cubic CrFe$_4$Rh intermetallic (F$\bar{4}$3m, #216), (110)-oriented surface
functional: ML-r²SCAN+rVV10
WF: 4.26 eV

rhombohedral Mg$_{26}$Tl$_2$CuBi$_2$Sb (R3m, #160), (11$\bar{2}$0)-oriented surface
functional: ML-DFT-r2SCAN
WF: 3.66 eV